Task: estimate the ML-r2SCAN result for a neutral O vacancy in Hf2TaO2N (space group Amm2) (O-rich).
Answer: defect formation enthalpy ΔH_f 5.8 eV

Q: What does ML-r2SCAN+rVV10 give for a-La2O3-HfO2 (44.9 mol% La2O3, balance HfO2) (remark: a learned potential made the glass)?
A: The gravimetric density is 7.3 g/cc.